# Learned estimates of DFT results for known or invented materials (not calculations)

glassy Zn₀.₆₅W₀.₁₈Ge₀.₁₇O₁.₅₃ by ML-r2SCAN+rVV10 (remark: a learned potential made the glass) => ΔE_form -1.81 eV/atom